# Learned estimates of DFT results for real and hypothetical materials (not calculations)

Ni-Ru compound NiRu2 (Cmce, no. 64) | ML-r²SCAN | imaginary part of the dielectric constant due to interband transitions at 5 eV: 7.44
Sr-Mn-Al compound Sr3Mn13Al6 (Cmmm, no. 65) | ML-r²SCAN | imaginary part of the dielectric constant due to interband transitions at 5 eV: 6.10
CaAu4Si (calcium gold silicide) (Cmcm, no. 63) | ML-r²SCAN | imaginary part of the dielectric constant due to interband transitions at 5 eV: 5.51
Sr8Cu3In4N5 (Immm) | ML-r²SCAN | imaginary part of the dielectric constant due to interband transitions at 5 eV: 4.29
Au5IrZn2Mg3Y4 (P1, no. 1) | ML-r²SCAN | imaginary part of the dielectric constant due to interband transitions at 5 eV: 6.17
Zn2GaSb8Pd2Au3 (I-4) | ML-r²SCAN | imaginary part of the dielectric constant due to interband transitions at 5 eV: 6.83
TeMg4Ge2 (P42/mnm, no. 136) | ML-r²SCAN | imaginary part of the dielectric constant due to interband transitions at 5 eV: 6.47
Ti2Al2In (Immm) | ML-r²SCAN | imaginary part of the dielectric constant due to interband transitions at 5 eV: 14.2
CsCuSi (cesium copper silicide) (P4/nmm, no. 129) | ML-r²SCAN+rVV10 | imaginary part of the dielectric constant due to interband transitions at 5 eV: 3.90
V2RhIr (Cmcm) | ML-r²SCAN | imaginary part of the dielectric constant due to interband transitions at 5 eV: 11.4
La-Ta-Pd compound LaTaPd6 (P4/mmm, no. 123) | ML-r²SCAN | imaginary part of the dielectric constant due to interband transitions at 5 eV: 9.5
CaIr4BiP2 (calcium iridium bismuth phosphide) (P4/mmm, no. 123) | ML-r²SCAN | imaginary part of the dielectric constant due to interband transitions at 5 eV: 8.7
Ca6Pd5Ge (calcium palladium germanide) (I41/amd, no. 141) | ML-r²SCAN | imaginary part of the dielectric constant due to interband transitions at 5 eV: 4.44
K2YbIn4AgF16 (P-3m1) | ML-r²SCAN | imaginary part of the dielectric constant due to interband transitions at 5 eV: 0.418
PdZn3 (Cmcm) | ML-r²SCAN | imaginary part of the dielectric constant due to interband transitions at 5 eV: 6.29
CrAg21Sn14Te4Au8 (Cmmm, no. 65) | ML-r²SCAN | imaginary part of the dielectric constant due to interband transitions at 5 eV: 4.91
K-Ni compound KNi13 (Fm-3c, no. 226) | ML-r²SCAN | imaginary part of the dielectric constant due to interband transitions at 5 eV: 3.94
Hf-Ta-Zn compound Hf2TaZn (P4/mmm, no. 123) | ML-r²SCAN | imaginary part of the dielectric constant due to interband transitions at 5 eV: 9.9
Zn-Ca-Pt-Ga compound ZnCaPt2Ga4 (Amm2, no. 38) | ML-r²SCAN | imaginary part of the dielectric constant due to interband transitions at 5 eV: 6.34
Zn-Pd-Sc compound Zn5PdSc2 (I4/mmm, no. 139) | ML-r²SCAN | imaginary part of the dielectric constant due to interband transitions at 5 eV: 9.0
Hf-Ir-Pt-Ga compound HfIrPtGa (P-1, no. 2) | ML-r²SCAN | imaginary part of the dielectric constant due to interband transitions at 5 eV: 13.1
Ba-Pd-Rh compound BaPd2Rh3 (P3m1, no. 156) | ML-r²SCAN | imaginary part of the dielectric constant due to interband transitions at 5 eV: 5.27
Ta5Nb4Pd2 (C2/m) | ML-r²SCAN | imaginary part of the dielectric constant due to interband transitions at 5 eV: 13.7
Sc-Ca compound ScCa2 (P-3m1, no. 164) | ML-r²SCAN+rVV10 | imaginary part of the dielectric constant due to interband transitions at 5 eV: 2.73
NaPd3Ge (Pa-3) | ML-r²SCAN | imaginary part of the dielectric constant due to interband transitions at 5 eV: 4.37
La-Y-In-Cu compound LaYIn2Cu4 (Pmmm, no. 47) | ML-r²SCAN | imaginary part of the dielectric constant due to interband transitions at 5 eV: 8.19
Zr-Pd-In compound ZrPdIn5 (P4/mmm, no. 123) | ML-r²SCAN | imaginary part of the dielectric constant due to interband transitions at 5 eV: 7.26
La2In5O3 (P-4m2) | ML-r²SCAN | imaginary part of the dielectric constant due to interband transitions at 5 eV: 4.77
Y10Ga2As10Pt3 (P212121, no. 19) | ML-r²SCAN | imaginary part of the dielectric constant due to interband transitions at 5 eV: 9.6
ZnRuB (zinc ruthenium boride) (Pmma, no. 51) | ML-r²SCAN | imaginary part of the dielectric constant due to interband transitions at 5 eV: 10.4
SrPtAuSi2 (strontium platinum gold silicide) (P21/m, no. 11) | ML-r²SCAN+rVV10 | imaginary part of the dielectric constant due to interband transitions at 5 eV: 6.56
Y-Fe-Pt compound Y4FePt3 (P4/mmm, no. 123) | ML-r²SCAN | imaginary part of the dielectric constant due to interband transitions at 5 eV: 9.9